Estimated by a model fitted to DFT

| Compound | Symmetry | System | Theory | Result |
|---|---|---|---|---|
| HfO2 (hafnium(IV) oxide) | Pca21, no. 29 | diffusion of interstitial In, polar orthorhombic, charge state +1 | ML-DFT-r2SCAN | migration barrier 1.64 eV |
| θ-aluminum(III) oxide | - | S on the O site next to H at an interstitial site | ML-estimated DFT-HSE06 | complex binding energy (Fermi energy at the conduction band edge, positive means attraction) 0.13 eV |
| HfZrO4 | Pc | Cu on Hf's site next to interstitial O, an ordered alloy | ML-estimated DFT-HSE06 | complex binding energy (Fermi energy at mid-gap, positive means attraction) 0.16 eV |
| zinc-blende carborundum | - | P on the Si site next to Sb on the C site | ML-estimated DFT-HSE06 | complex binding energy (Fermi energy at the valence band edge, positive means attraction) -0.36 eV |
| diamond cubic elemental silicon | - | substitutional Ge next to Cl at an interstitial site | estimated DFT-HSE06 | complex binding energy (Fermi energy at the conduction band edge, positive means attraction) -0.05 eV |